Learned estimates of DFT results for possibly hypothetical materials (not simulated directly):

Calculations on NaBaAgGeS4 in I-4 with ML-r2SCAN yield a hole effective mass mh* of 0.8 m_0.

Calculations on CrGeO5 in P4/n with ML-r2SCAN yield a hole effective mass mh* of 3 m_0.

Calculations on EuIn3(BO3)4 in C2 with ML-r2SCAN yield a hole effective mass mh* of 5 m_0.

Calculations on Cu2ZnSiSe2S2 in Fmm2 with ML-r2SCAN yield a hole effective mass mh* of 0.8 m_0.

Calculations on AlIn3Fe3CuO12 in Cmc21 with ML-r²SCAN+U yield a hole effective mass mh* of 4 m_0.

Calculations on BaCaHfSe2O2 in I4/mmm with ML-r²SCAN+rVV10 yield a hole effective mass mh* of 0.8 m_0.

With ML-r2SCAN, we obtain for ZrZnGeF10 in Fm-3m a hole effective mass mh* of 2.3 m_0.

Calculations on LiGaP2Ge6 in C2 with ML-r²SCAN+rVV10 yield a hole effective mass mh* of 0.4 m_0.

With ML-r²SCAN+U+rVV10, we obtain for Tl3CoCl5 (thallium cobalt chloride) in I4/mcm a hole effective mass mh* of 1.6 m_0.

Calculations on YAl6InNi2O14 in R3 with ML-r2SCAN yield a hole effective mass mh* of 10 m_0.

With ML-r²SCAN+rVV10, we obtain for CsScP2Se6 in R3 a hole effective mass mh* of 2.5 m_0.

Calculations on Cs2Li2P2Se6 in P21/c with ML-r2SCAN yield a hole effective mass mh* of 2.0 m_0.

Calculations on Rb2(N3)I in P4/mbm with ML-r²SCAN+rVV10 yield a hole effective mass mh* of 2.7 m_0.

Calculations on Tl6Mn3Cl14 (thallium manganese chloride) in P3 with ML-r²SCAN+U+rVV10 yield a hole effective mass mh* of 6 m_0.

With ML-r²SCAN+U, we obtain for Ca2CoB6O12 in R-3 a hole effective mass mh* of 14 m_0.

Calculations on MgMn6Cr3Co3O24 in P-1 with ML-r²SCAN+U yield a hole effective mass mh* of 6 m_0.

With ML-r2SCAN, we obtain for AlSnTaO6 in P42nm a hole effective mass mh* of 1.7 m_0.

Calculations on Rb2ThCl8 (rubidium thorium chloride) in C2/m with ML-r²SCAN+rVV10 yield a hole effective mass mh* of 5 m_0.

Calculations on Ca2SnTiSi2O10 in P-1 with ML-r2SCAN yield a hole effective mass mh* of 4 m_0.

Calculations on Sr7H12F2 in P-6 with ML-r2SCAN yield a hole effective mass mh* of 5 m_0.

With ML-r²SCAN+rVV10, we obtain for ZrSnSiO6 in P21/c a hole effective mass mh* of 4 m_0.

With ML-r2SCAN, we obtain for PtGe2O6 in Pbcn a hole effective mass mh* of 3.1 m_0.

Calculations on C12H16K2CaN12O16 in C2/m with ML-r²SCAN+rVV10 yield a hole effective mass mh* of 17 m_0.

With ML-r2SCAN, we obtain for Al2CS in Pna21 a hole effective mass mh* of 1.3 m_0.